Estimates, from a fitted model

Table. ML-estimated energy gap [eV].
CrCuTeF: 0.96
NaCaF3: 10.81
NaBaF3: 10.09
CsNa3Se2: 2.73
Pr0.7La0.3Br3 (Cmcm): 4.71
ZnH12SO9: 6.24
Mg2CoF6: 5.29
TbV2ScO8: 3.43
La0.2Gd1.8SCl4: 4.50
Ba3FeSe4Cl: 1.34
Cs2Ti0.67Sn0.33I6: 0.95
Lu0.92Eu0.08PO4 (I41/amd): 8.42
Al0.81Ga0.19As0.556Sb0.444: 1.54
Cs2MgSi0.1Ge0.9S4: 3.53
Na3BiC3O9 (Ama2): 3.69
Ga0.91Hg0.1Sb0.9Te0.09: 0.61
Ag1.75Bi0.115InSb5.635Se11: 0.90
KB2.3Al0.7P2S10: 3.36
Ge2Sb1.54Bi0.46Te5: 0.43
Ce4Y2O11 (P42/n): 3.16
Cs1.97Rb0.03ZnGe3Te8: 1.09
Ce4O7: 3.26
Ba3Ti2O5I4: 2.62
Ba2O2Sb2Se3: 1.74